Surrogate-model predictions for known or invented materials (not simulated directly).

Calculations on Sn12H12Cl2CdLa2O2 [P-1] with ML-r²SCAN and r²SCAN+rVV10 yield an ε_s of 14.4.
With ML-r²SCAN, we obtain for a dilute Ag impurity in fcc platinum an impurity solution energy relative to its pure element of 0.06 eV.